A fitted model's guesses (not simulated directly).

ML-DFT-r2SCAN gives SrAgGeZn₂ (Imm2, #44) an absorptive part of the interband relative permittivity at 0.5 eV of 22.5.

ML-DFT-r2SCAN predicts that Ni₅AuMn₄ (P4̄3m, #215) has an absorptive part of the interband relative permittivity at 0.5 eV of 29.2.

ML-DFT-r2SCAN gives Ru₂HfSn (P4/mmm, #123) an absorptive part of the interband relative permittivity at 0.5 eV of 17.8.

ML-DFT-r2SCAN gives SnCu₂CaGa (P2₁/m, #11) an absorptive part of the interband relative permittivity at 0.5 eV of 53.

ML-DFT-r2SCAN predicts that Mg₄Cu₄NiAu₂₉ (Cm, #8) has an absorptive part of the interband relative permittivity at 0.5 eV of 116.

ML-DFT-r2SCAN predicts that Cu₂TcMoRu₄ (Cmmm, #65) has an absorptive part of the interband relative permittivity at 0.5 eV of 83.

ML-DFT-r2SCAN predicts that Mg₂PdSn (Pmmn, #59) has an absorptive part of the interband relative permittivity at 0.5 eV of 48.

ML-DFT-r2SCAN gives OCu₇Al₅ (Imm2, #44) an absorptive part of the interband relative permittivity at 0.5 eV of 81.

ML-DFT-r2SCAN predicts that Ba₂Ni₄Zn₃Sn (P4̄m2, #115) has an absorptive part of the interband relative permittivity at 0.5 eV of 70.

ML-DFT-r2SCAN predicts that EuAgPb (P63mc) has an absorptive part of the interband relative permittivity at 0.5 eV of 25.4.

ML-DFT-r2SCAN gives CaMn₇Ga₂Sn₂Pd₂C (Immm, #71) an absorptive part of the interband relative permittivity at 0.5 eV of 52.

ML-r²SCAN+rVV10 predicts that EuAuBi (P6₃/mmc, #194) has an absorptive part of the interband relative permittivity at 0.5 eV of 28.3.

ML-DFT-r2SCAN gives TiAuSb₂ (Amm2, #38) an absorptive part of the interband relative permittivity at 0.5 eV of 47.

ML-DFT-r2SCAN gives Mg₄PdInAl₂ (R3̄m, #166) an absorptive part of the interband relative permittivity at 0.5 eV of 57.

ML-DFT-r2SCAN gives Co₂NiPt (I4̄m2, #119) an absorptive part of the interband relative permittivity at 0.5 eV of 62.

ML-DFT-r2SCAN gives SrOZnGa (R3m) an absorptive part of the interband relative permittivity at 0.5 eV of 9.6.

ML-DFT-r2SCAN predicts that Hf₂NiAg₂ (P4/mbm, #127) has an absorptive part of the interband relative permittivity at 0.5 eV of 61.

ML-DFT-r2SCAN gives Mg₄NiPtIn₂ (P6̄m2, #187) an absorptive part of the interband relative permittivity at 0.5 eV of 32.8.

ML-DFT-r2SCAN predicts that TaWAs₂ (P6̄m2, #187) has an absorptive part of the interband relative permittivity at 0.5 eV of 24.5.

ML-r²SCAN+rVV10 predicts that Ag₁₃Zn₂ (P1̄, #2) has an absorptive part of the interband relative permittivity at 0.5 eV of 52.

ML-DFT-r2SCAN predicts that CsNiZr4 (Cmcm) has an absorptive part of the interband relative permittivity at 0.5 eV of 54.

ML-DFT-r2SCAN predicts that Sr₄CaB₃C₆ (Im3̄m, #229) has an absorptive part of the interband relative permittivity at 0.5 eV of 20.2.

ML-DFT-r2SCAN predicts that Sn₂Ir₄Si₃Sb (P4̄m2, #115) has an absorptive part of the interband relative permittivity at 0.5 eV of 38.9.

ML-DFT-r2SCAN predicts that Ti₃W₂B₄ (Immm, #71) has an absorptive part of the interband relative permittivity at 0.5 eV of 47.